formula  space group  functional  result
Ru2CrGe  P4/mmm, #123  ML-r2SCAN  resistivity–mean free path product (ρλ) 36.2 ×10⁻¹⁶ Ω m²
C12H17SbO2S4  P-1, #2  ML-r2SCAN+rVV10 shifted to the HSE06 gap  direct optical absorption onset E_onset at 1 μm⁻¹ 3.21 eV
Ca3Y3Ga4Pt8  C2/m  ML-r2SCAN  C13 75 GPa
ZrPt2Au3  P6/mmm, #191  ML-r2SCAN  spectral width of the indefinite-permittivity range 0.000 eV